Machine-learning estimates, not calculations

With ML-predicted r²SCAN+rVV10, we obtain for P-62m TaN(11-20) on P-3m1 Ba3MgNb2O9(01-11) (remark: this method failed a lab check: work of separation) a work of separation of 1.83 J/m².
Calculations on FeNi₃ (111) [Pm-3m] on a Cu (100) [Fm-3m] substrate with ML-predicted r²SCAN+rVV10 yield a work of separation of 3.72 J/m².
With ML-predicted r²SCAN+rVV10, we obtain for ZrN (100) [Fm-3m] on a TiSi₂ (001) [Cmcm] substrate a work of separation of 1.96 J/m².
Calculations on NaInS₂ (10-11) [R-3m] on an YOF (01-12) [R-3m] substrate with ML-predicted r²SCAN+rVV10 yield a work of separation of 0.59 J/m².